{"formula": "F₁₉K₃MgSbTl₃", "sg": "P-1, #2", "xc": "ML-r²SCAN", "real part of the refractive index": 1.506}
{"formula": "Ba4Sr8Ga14O33", "sg": "R3m", "xc": "ML-HSE06", "real part of the refractive index": 1.74}
{"formula": "GeLiO₅Ta", "sg": "C2/c, #15", "xc": "ML-r²SCAN and HSE06", "real part of the refractive index": 1.88}
{"formula": "In4Te2Se5", "sg": "P213", "xc": "ML-HSE06", "real part of the refractive index": 2.94}
{"formula": "calcium bismuth phosphide Ca₃BiP", "sg": "Pmmn, #59", "xc": "ML-r²SCAN and r²SCAN+rVV10", "real part of the refractive index": 3.02}
{"formula": "AcB₄Fe₃O₁₂", "sg": "R32, #155", "xc": "ML-r²SCAN+U and HSE06", "real part of the refractive index": 1.96}
{"formula": "potassium vanadium sulfide KVS₅", "sg": "P2₁/c, #14", "xc": "ML-r²SCANh, of the electrons alone, at long wavelengths", "real part of the refractive index": 2.25}
{"formula": "S3H3KO3", "sg": "C2/c", "xc": "ML-r²SCAN and r²SCAN+rVV10", "real part of the refractive index": 1.69}